Surrogate-model predictions for materials that may not exist (not first-principles results):

We ran ML-r²SCAN+U on La2PdNiO6 in R-3 and found that its transverse sound speed is 2.90 km/s. We ran ML-r²SCAN+rVV10 on Ca2Ga4Po3TeSe4 in C2, No. 5 and found that its transverse sound speed is 1.62 km/s. When C10H19ClO6 in P1, No. 1 is calculated with ML-r²SCAN+rVV10, the transverse sound speed is 2.08 km/s. When Ho4Pd3AgAs4 in Pm, No. 6 is calculated with ML-DFT (r2SCAN), the transverse sound speed is 2.18 km/s. We ran ML-DFT (r2SCAN) on WIrGe4 in P-6m2, No. 187 and found that its transverse sound speed is 2.88 km/s. We ran ML-r²SCAN+rVV10 on Pr3NbBr3 in I4_132, No. 214 and found that its transverse sound speed is 1.84 km/s. We ran ML-r²SCAN+rVV10 on C7H8N2O4Si in P-1 and found that its transverse sound speed is 2.14 km/s. We ran ML-DFT (r2SCAN) on Y3Mg2MoS8 in R-3m, No. 166 and found that its transverse sound speed is 2.83 km/s. We ran ML-DFT (r2SCAN) on Mg2Ge2In in Immm and found that its transverse sound speed is 1.94 km/s. We ran ML-r²SCAN+rVV10 on Sn4Bi2Sb in R-3m, No. 166 and found that its transverse sound speed is 1.81 km/s. When Ta2NbMoNa8 in Pmm2, No. 25 is calculated with ML-r²SCAN+rVV10, the transverse sound speed is 1.80 km/s. When Ge2CdSiTe4 in I-42m is calculated with ML-r²SCAN+rVV10, the transverse sound speed is 1.68 km/s. We ran ML-DFT (r2SCAN) on LaRh2Ga2 in P4/nmm, No. 129 and found that its transverse sound speed is 1.94 km/s. When Mn12Nb14Zn7Ag3 in P2_1/c, No. 14 is calculated with ML-DFT (r2SCAN), the transverse sound speed is 2.68 km/s. We ran ML-r²SCAN+U on K2Sn2O3 in P2_1/c, No. 14 and found that its transverse sound speed is 2.15 km/s. When Rb4VO4(OH) in Pnma is calculated with ML-DFT (r2SCAN), the transverse sound speed is 1.97 km/s. When Zr4InAlC2 in P-6m2, No. 187 is calculated with ML-DFT (r2SCAN), the transverse sound speed is 3.91 km/s. We ran ML-DFT (r2SCAN) on Sc4Ni2PdRh in Immm, No. 71 and found that its transverse sound speed is 2.72 km/s. We ran ML-DFT (r2SCAN) on BaY2In9 in R-3m, No. 166 and found that its transverse sound speed is 1.35 km/s. We ran ML-DFT (r2SCAN) on Pd2CuSn in I4/mmm, No. 139 and found that its transverse sound speed is 1.86 km/s. We ran ML-DFT (r2SCAN) on BaGdO in P2_1/c, No. 14 and found that its transverse sound speed is 1.58 km/s. We ran ML-DFT (r2SCAN) on TaNiCuSi2 in I-4m2, No. 119 and found that its transverse sound speed is 3.12 km/s. When C12F8S2O6U in Cc, No. 9 is calculated with ML-r²SCAN+rVV10, the transverse sound speed is 1.34 km/s. We ran ML-DFT (r2SCAN) on La5Ga2Ir in P-42m, No. 111 and found that its transverse sound speed is 1.39 km/s. When Er2InNi3B7 in P-3, No. 147 is calculated with ML-DFT (r2SCAN), the transverse sound speed is 3.65 km/s. When Si4In3Sb in Pmm2, No. 25 is calculated with ML-DFT (r2SCAN), the transverse sound speed is 2.59 km/s. We ran ML-DFT (r2SCAN) on Ca3CuSi3 in C2/m, No. 12 and found that its transverse sound speed is 3.91 km/s. When Sc2ZrCo3 in P-3m1, No. 164 is calculated with ML-DFT (r2SCAN), the transverse sound speed is 3.37 km/s. When YMg3Al7 in R-3c is calculated with ML-DFT (r2SCAN), the transverse sound speed is 3.68 km/s. When Ho2Ni3PtMg2 in P3m1, No. 156 is calculated with ML-DFT (r2SCAN), the transverse sound speed is 2.03 km/s. When Cd5TeSe4 in P3m1 is calculated with ML-r²SCAN+rVV10, the transverse sound speed is 1.55 km/s. We ran ML-r²SCAN+U on ZrMn15Ga7RhO33 in P1, No. 1 and found that its transverse sound speed is 3.23 km/s.